Estimated by a model fitted to DFT

[ML-r2SCAN+rVV10] P63/mmc Nb2AlC(10-10) on I41md TaAs(103): work of separation = 1.85 J/m²
[ML-r2SCAN+rVV10] Fm-3m Au(100) on P42/mnm Bi2MgO6(101) (remark: this method failed a lab check: work of separation): work of separation = 1.51 J/m²